{"formula": "CsTl2AlS3", "sg": "P21/m", "xc": "ML-r²SCAN+rVV10", "hole effective mass m_p* [mₑ]": 1.0}
{"formula": "palmierite-type Sr3V2O8(01-15) on top of cubic InP(110)", "xc": "ML-r²SCAN+rVV10 with HSE06 band edges", "E_v(film) - E_v(substrate) [eV]": -3.2}
{"formula": "Ba4Pd2AuZn", "sg": "P-6m2", "xc": "ML-r²SCAN+rVV10", "heat of formation [eV/atom]": -0.5}
{"formula": "monolayer h-BN contacted by ZrSiSe", "xc": "ML-r²SCAN+rVV10 with HSE06 band edges", "remark": "this method failed a lab check", "n-SBH [eV]": 3.8}
{"formula": "Ba3SrZr4O12", "sg": "I4mm", "case": "Ba vacancy diffusion, ion charge: 2, path: the easiest", "xc": "ML-HSE06 on a learned potential's paths", "activation energy for migration [eV]": 3.8}
{"formula": "CuZn(110) on YTaO4(010) (M′-fergusonite structure)", "xc": "ML-r²SCAN+rVV10 with HSE06 band edges", "n-SBH [eV]": 1.2}
{"formula": "Co-ended CoSi(111) (FeSi type) with a Cr(110) overlayer", "xc": "ML-r²SCAN+rVV10", "remark": "this method failed a lab check", "ideal work of separation [J/m²]": 4.1}
{"formula": "Ni5Al4Se12", "sg": "P2/m", "xc": "ML-r²SCAN+rVV10", "predicted energy band gap [eV]": 0.0}
{"formula": "TlSnSbO6", "sg": "P312", "xc": "ML-r2SCAN meta-GGA", "shear modulus G [GPa]": 61}
{"formula": "Ta4Nb2V15", "sg": "P3m1", "xc": "ML-r2SCAN meta-GGA", "intrinsic resistivity at 300 K [μΩ cm]": 139}
{"formula": "Mg2SrMoO6", "sg": "Fm-3m", "case": "(111) face, from the bulk band edges", "xc": "ML-r2SCAN meta-GGA", "ionization potential [eV]": 4.9}
{"formula": "GeNbS2", "sg": "P6_3/mmc", "case": "neutral Ge vacancy (VGe), Ge-rich regime", "xc": "ML-r2SCAN meta-GGA", "defect formation energy [eV]": 0.3}
{"formula": "V2Sn2O9", "sg": "Fdd2", "xc": "ML-HSE06 hybrid DFT", "static dielectric constant κ": 11}
{"formula": "CuHg2AlTe4", "sg": "C2/c", "xc": "ML-GW (G₀W₀@HSE06)", "predicted energy band gap [eV]": 1.1}
{"formula": "PdAs2", "sg": "Pa-3", "case": "neutral As vacancy, As-rich", "xc": "ML-r2SCAN meta-GGA", "defect formation energy [eV]": 2.4}
{"formula": "dipraseodymium trioxide", "sg": "C2/c", "xc": "ML-r2SCAN meta-GGA", "static dielectric constant κ": 21}